Estimates for ideal, clean interfaces

the hexagonal TlInS₂(0001)/orthorhombic BaTiO₃(100) interface was studied in estimated r²SCAN+rVV10, where its separation work equals 0.31 J/m². Within estimated r²SCAN+rVV10, Fm-3m Co2MnAl(100) on Pm-3m TaIr3(100) is found to have a separation work of 6.39 J/m². Pd(001) on La2SiO5(100) (X1 oxyorthosilicate structure) was studied in estimated r²SCAN+rVV10 (remark: this method failed a lab check: a work of adhesion's change between two substrates), where its ideal work of separation (W_sep) equals 1.13 J/m². Within estimated r²SCAN+rVV10, the trigonal TiSe₂(0001)/tetragonal HgI₂(001) interface (remark: this method failed a lab check: work of separation) is found to have a separation work of 0.23 J/m². the β-WP₂(010)/cubic ScAl₃(100) interface was studied in estimated r²SCAN+rVV10, where its separation work equals 2.17 J/m². Within estimated r²SCAN+rVV10, a TiN(001)/InTaO₄(−111) (wolframite type) stack (remark: this method failed a lab check: a work of adhesion's change between two substrates) is found to have an ideal work of separation (W_sep) of 1.51 J/m². the cubic Mo₃Ge(100)/orthorhombic NiSi(001) interface was studied in estimated r²SCAN+rVV10, where its separation work equals 4.26 J/m². the cubic SrPd₂(100)/hexagonal Hf₅Al₃N(10-10) interface was studied in estimated r²SCAN+rVV10, where its separation work equals 2.94 J/m². the half-Heusler ZrCoBi(100)/cubic Si(100) interface was studied in estimated r²SCAN+rVV10, where its separation work equals 2.45 J/m². Within estimated r²SCAN+rVV10, P6/mmm LaCu2(10-10) on Pnma Ni2Ge(101) is found to have a separation work of 3.12 J/m². P63/mmc Be(10-10) on Im-3m Na(100) was studied in estimated r²SCAN+rVV10, where its separation work equals 1.28 J/m². the cubic TaN(100)/tetragonal TaP(103) interface was studied in estimated r²SCAN+rVV10, where its separation work equals 2.39 J/m².